We used a machine-learned model to estimate what the named method would give for every value below; these are not calculations or measurements. Some random noise has been added.

For a complex of one W atom in an interstitial position and vanadium substituting for Si at nearest-neighbour separation in Si, the binding energy (cost of moving the two defects far apart, all species neutral) expected from estimated HSE06 is about 2.0 eV.
The entry for the Cu interstitial held at the vacancy-dopant cluster SbV in germanium records the estimated HSE06 sequential binding energy (energy with which the preformed neutral cluster holds one further neutral interstitial) as 3.1 eV.
The value we adopt for the estimated HSE06 binding energy (energy released when two neutral defects form a neutral pair) of a pair of adjacent defects in SiGe, ordered as zinc blende (the real alloy is random) comprising the vanadium-on-Si substitution and Co at a site normally held by Si is 1.22 eV.
For an extra Cu atom between lattice sites added to a complex of one vacancy and four As on adjoining lattice sites in silicon, the trapping energy (energy released when the neutral cluster binds one more neutral interstitial) at the estimated HSE06 level of theory is 2.7 eV.
Based on estimated HSE06, the trap binding energy (last interstitial only, all species neutral, positive if trapped) for the complex formed when an extra H atom between lattice sites joins a single CV defect in Ge is estimated at 3.15 eV.
